None of the values below was calculated or measured; each is a machine-learned estimate of what the named method would yield. Some random noise has been added.

The binding energy (positive if they attract) (between neutral defects) for interstitial Ag next to interstitial Nb in ZrSiO4 (I41/amd), according to surrogate DFT-HSE06, is -0.1 eV.
Within the surrogate DFT-HSE06 approximation, the binding energy (separated minus paired, all defects neutral) for a complex of oxygen at a site normally held by Se and an added hydrogen atom on top of the layer at nearest-neighbour separation in MoSe2 monolayer takes the value 1.5 eV.
Surrogate DFT-HSE06 | the F–B complex (F_{i}–B_{In}) in InGaZnO4 (No. 10, modeled as an ordered alloy) | pairing energy (positive if bound) for neutral pair from neutral constituents | about 1.8 eV
As for the Hf–Zr complex (Hfᵢ–Zrᵢ) in MgO (Fm-3m), the binding energy (positive if they attract) (between neutral defects) with surrogate DFT-HSE06 comes out at 3.82 eV.
Checked the surrogate DFT-HSE06 binding energy (positive if they attract) (between neutral defects) for Se_{O}-C_{Si} in Hf1 O4 Si1 (I4₁/amd, No. 141) and got 2.2 eV.
For N on O's site next to Ti on Be's site in wurtzite BeO (P63mc), the binding energy (positive if they attract) (between neutral defects) expected from surrogate DFT-HSE06 is 7.14 eV.
Going by surrogate DFT-HSE06, the complex binding energy (energy released on pairing) for neutral pair from neutral constituents for Si on O's site next to interstitial Cu in hexagonal La2O3 (P-3m1) should be about 3.0 eV.
Estimated E_b for neutral defects (energy cost of separating the pair) for a pair made of a Se dopant on an As site and an Al vacancy defect in AlAs (surrogate DFT-HSE06): 2.4 eV.
The short answer is that the surrogate DFT-HSE06 binding energy (separated minus paired, all defects neutral) for MoS2 monolayer containing antimony on the S sublattice and substitutional rhenium on the Mo site as nearest neighbours is 1.1 eV.
